ML estimates (not first-principles results):

Compound	Space group	Case	Theory	Remark	Transition level above valence band (+1/0) [eV]
NaNbO3	R3m	O vacancy	ML-HSE06	further charges may be stable	3.9
Mg2NbN3	P42/mnm	interstitial H	ML-r2SCAN with HSE06 band edges	further charges may be stable	2.5
InGa4B4As5P4	#9	Sn substituting for In	ML-HSE06	further charges may be stable	1.7
BaIn2Te2	#166	Sn substituting for In	ML-HSE06	further charges may be stable	0.6
Na2AuSb	#63	Ba substituting for Au	ML-HSE06	further charges may be stable	0.7
WO3	P21/c	interstitial H	ML-r2SCAN with HSE06 band edges	further charges may be stable	3.0
ZrSe2	P-3m1	As on Se's site	ML-r2SCAN+rVV10 with HSE06 band edges	further charges may be stable	0.0
ZnHgTe2	#160	Hg antisite on the Te site	ML-r2SCAN+rVV10 with HSE06 band edges	further charges may be stable	0.4
Ca2SiO4	#62	N substituting for O	ML-HSE06	further charges may be stable	1.1
C8H4F3N	#14	N monovacancy	ML-DD-RSH-CAM	further charges may be stable	1.9
LiAgH6C3S3N4	#14	N antisite on the Ag site	ML-HSE06	further charges may be stable	1.0
C8H12Br2O4	#14	Cl substituting for O	ML-r2SCAN+rVV10 with HSE06 band edges	further charges may be stable	2.4